Output of a DFT surrogate for materials that may not exist (not first-principles results):

Hf5Ga3 on CdSe(0001) | ML-r2SCAN with HSE06 band edges (remark: this method failed a lab check) | electron barrier -0.57 eV
ScPdPt2 (space group P4/mmm) | ML-r²SCAN | bulk modulus 198 GPa
monolayer PtTe2/AuAl2(111) | ML-r2SCAN+rVV10 | unrelaxed work of separation 0.92 J/m²
K9Np3Zn3Rh2O18 (space group Pmc21), neutral O vacancy, O-rich | ML-r²SCAN | formation energy 3.12 eV
MoTaO (space group P-1, triclinic) | ML-r²SCAN | plasma frequency 3.72 eV
melt-quenched amorphous (WO3)0.81(SiO2)0.14(ZnO)0.05 | ML-r2SCAN+rVV10 (remark: a learned potential made the glass) | Young's modulus 38.9 GPa
Ni2CaTeO6 (space group P21/c, monoclinic) | ML-r2SCAN+U and HSE06 | static dielectric constant 12.3
melt-quenched amorphous Si0.67Y0.17Ta0.16O1.237N0.505 | ML-HSE06 (remark: a learned potential made the glass) | estimated gap with tail states 3.83 eV
monolayer GeS on Ir(111) | ML-r2SCAN+rVV10 with HSE06 band edges (remark: this method failed a lab check) | electron barrier 1.02 eV
Ia-3 Sc2O3(100) on P63/mmc CuS(0001) | ML-r2SCAN+rVV10 (remark: this method failed a lab check) | work of separation 1.28 J/m²
Ga3In21Te4O48 (space group R-3, rhombohedral) | ML-r2SCANh | static dielectric constant 13.9
melt-quenched amorphous Zr40Te60 (at.%) | ML-r2SCAN+rVV10 (remark: a learned potential made the glass) | density 5.83 g/cm³